Output of a DFT surrogate for materials that may not exist.

Cd2CoI6(0001) slab [#162] | ML-r2SCAN+rVV10 | IP 6.2 eV